ML estimates for known or invented materials (not simulated directly)

Ca5Mg11Ag4Au2 [Cmcm]; ML-r2SCAN meta-GGA; modulus of rigidity: 18.6 GPa
amorphous As<sub>9</sub>Ge<sub>8</sub>Se<sub>77</sub>Si<sub>6</sub>; ML-r2SCAN+rVV10 (remark: a learned potential made the glass); Young's modulus: 12.6 GPa